Surrogate-model predictions

Crystal & Space group & System & Functional & Remark & Result \\
\hline
monoclinic HfO2 & P21/c & Lu on Hf's site next to Mo on Hf's site & estimated HSE06 & shallow levels aren't counted & ε(+/0) − E$_{v}$ 2.82 eV \\
2H-WSe$_{2}$ & - & Ni-vacancy pair ($\mathrm{Ni_{i}}$–$\mathrm{v_{W}}$) & ML-predicted HSE06 & shallow levels aren't counted & ε(0/−) − E$_{v}$ 0.59 eV \\
wurtzite GaN & P63mc & Re on Ga's site next to W on Ga's site & surrogate HSE06 & - & pairing energy for ($\mathrm{Re_{Ga}}$–$\mathrm{W_{Ga}}$)$^{2+}$ formed from $\mathrm{Re_{Ga}}^{+}$ + $\mathrm{W_{Ga}}^{+}$ (> 0 is attractive) 0.14 eV \\
anatase (TiO$_{2}$) & - & N-La pair (NO–LaTi) & ML-predicted HSE06 & - & pairing energy for neutral pair from neutral constituents (> 0 is attractive) 1.25 eV \\
4H-SiC & - & Si-Ge pair ($\mathrm{Si_{i}}$–$\mathrm{Ge_{Si}}$) & ML-HSE06 & shallow levels aren't counted & ε(+/0) − E$_{v}$ 2.26 eV \\
monoclinic ZrO2 & P21/c & Sb on Zr's site next to Si on O's site & ML-predicted HSE06 & shallow levels aren't counted & ε(−/3−) − E$_{v}$ 4.35 eV \\
θ-Al2O3 & C2/m & Se on O's site next to Zr on Al's site & surrogate HSE06 & shallow levels aren't counted & ε(3+/2+) − E$_{v}$ 0.59 eV \\
hexagonal BN & - & Zr-C pair (ZrB–CB) & estimated HSE06 & shallow levels aren't counted & ε(+/0) − E$_{v}$ 3.42 eV \\
wurtzite BeO & - & W-Ge pair (WBe–GeBe) & estimated HSE06 & - & pairing energy for E$_{F}$ = E$_{v}$ + E$_{g}$/2 (> 0 is attractive) -0.03 eV \\
ceria (CeO2) & Fm-3m & Ge on Ce's site next to a vacancy of Ce & surrogate HSE06 & shallow levels aren't counted & ε(+/0) − E$_{v}$ 1 eV \\
Si & - & Cu-C pair ($\mathrm{Cu_{i}}$–$\mathrm{C_{i}}$) & ML-HSE06 & - & pairing energy for neutral pair from neutral constituents (> 0 is attractive) 1.4 eV \\
HfZrO4 & Pc & Hf on Zr's site next to Mn on Zr's site, an ordered alloy & ML-estimated HSE06 & shallow levels aren't counted & ε(3−/4−) − E$_{v}$ 5.54 eV \\
zinc-blende GaAs & F-43m & Hf on Ga's site next to interstitial C & surrogate HSE06 & - & pairing energy for neutral pair from neutral constituents (> 0 is attractive) 1.07 eV \\
cubic BAs & F$\bar{4}$3m, cubic & O-C pair (OAs–CAs) & ML-predicted HSE06 & - & pairing energy for E$_{F}$ = E$_{v}$ + E$_{g}$/2 (> 0 is attractive) 0.48 eV \\
sinoite (Si$_{2}$N$_{2}$O) & - & W-Sn pair (WSi–SnSi) & ML-predicted HSE06 & - & pairing energy for E$_{F}$ = E$_{v}$ + E$_{g}$/2 (> 0 is attractive) 0.3 eV \\
2H-MoS$_{2}$ & P6$_{3}$/mmc, hexagonal & vacancy-Sc pair (VS–ScMo) & ML-estimated HSE06 & shallow levels aren't counted & ε(−/2−) − E$_{v}$ 0.55 eV \\
GaSb & - & S-La pair (SSb–LaGa) & estimated HSE06 & - & pairing energy for ($\mathrm{La_{Ga}}$–$\mathrm{S_{Sb}}$)$^{-}$ formed from $\mathrm{La_{Ga}}^{0}$ + $\mathrm{S_{Sb}}^{-}$ (> 0 is attractive) 0.8 eV \\
zinc-blende InP & F-43m & As on In's site next to Cd on In's site & ML-estimated HSE06 & shallow levels aren't counted & ε(0/−) − E$_{v}$ 1.18 eV \\
beta-Si$_{3}$N$_{4}$ & P6$_{3}$/m, hexagonal & Fe-C pair ($\mathrm{Fe_{i}}$–$\mathrm{C_{Si}}$) & ML-predicted HSE06 & - & pairing energy for p-type limit, E$_{F}$ = E$_{v}$ (> 0 is attractive) 1.34 eV \\
hexagonal La2O3 & P-3m1 & Hf on La's site next to P on O's site & ML-predicted HSE06 & - & pairing energy for ($\mathrm{Hf_{La}}$–$\mathrm{P_{O}}$)$^{4+}$ formed from $\mathrm{Hf_{La}}^{+}$ + $\mathrm{P_{O}}^{3+}$ (> 0 is attractive) 0.71 eV \\
alpha-quartz GeO$_{2}$ & P3$_{1}$21, trigonal & Li-Zn pair ($\mathrm{Li_{i}}$–$\mathrm{Zn_{Ge}}$) & surrogate HSE06 & - & pairing energy for ($\mathrm{Zn_{Ge}}$–$\mathrm{Li_{i}}$)$^{0}$ formed from $\mathrm{Zn_{Ge}}^{-}$ + $\mathrm{Li_{i}}^{+}$ (> 0 is attractive) 1.46 eV \\
ZnTe & - & vacancy-vacancy pair (VTe–VTe) & ML-HSE06 & shallow levels aren't counted & ε(2+/0) − E$_{v}$ 1.07 eV \\
beta-Ga$_{2}$O$_{3}$ & C2/m, monoclinic & Ga-Cu pair ($\mathrm{Ga_{i}}$–$\mathrm{Cu_{Ga}}$) & ML-estimated HSE06 & - & pairing energy for ($\mathrm{Cu_{Ga}}$–$\mathrm{Ga_{i}}$)$^{+}$ formed from $\mathrm{Cu_{Ga}}^{2-}$ + $\mathrm{Ga_{i}}^{3+}$ (> 0 is attractive) 4 eV \\
InGaZnO$_{4}$ & P2/m, monoclinic & pair made of interstitial vanadium and N at the O position, ordered alloy structure & ML-predicted HSE06 & - & pairing energy for neutral pair from neutral constituents (> 0 is attractive) 1.7 eV \\
HfSiO$_{4}$ & I4$_{1}$/amd, tetragonal & Sn-Ag pair (SnSi–AgHf) & ML-HSE06 & shallow levels aren't counted & E$_{c}$ − ε(3−/5−) 0.71 eV \\
hcp Ti & P6$_{3}$/mmc, hexagonal & vacancy-assisted diffusion of substitutional P on Ti sites & surrogate r2SCAN & - & migration barrier 1.06 eV \\
CuAu-I ordered InGaAs2 & P-4m2 & Mo on Ga's site next to P on Ga's site, an ordered alloy & estimated HSE06 & - & pairing energy for E$_{F}$ = E$_{v}$ + E$_{g}$/2 (> 0 is attractive) -0.1 eV \\
ZnO & - & vacancy-assisted diffusion of substitutional Ge on Zn sites, neutral charge state & ML-estimated HSE06 & - & migration barrier 1.8 eV \\
bixbyite In2O3 & Ia-3 & Mg on In's site next to S on O's site & estimated HSE06 & shallow levels aren't counted & ε(+/−) − E$_{v}$ 2.14 eV \\
GaP & - & W-Ti pair (WGa–TiGa) & ML-predicted HSE06 & - & pairing energy for n-type limit, E$_{F}$ = E$_{c}$ (> 0 is attractive) -0.04 eV \\
α-SnO & P4/nmm & In on Sn's site next to W on Sn's site & estimated HSE06 & - & pairing energy for neutral pair from neutral constituents (> 0 is attractive) 0.89 eV \\
fluorite-type NiSi$_{2}$ & Fm$\bar{3}$m, cubic & interstitial H ($\mathrm{H_{i}}$) diffusion & ML-estimated r2SCAN & - & migration barrier 0.41 eV \\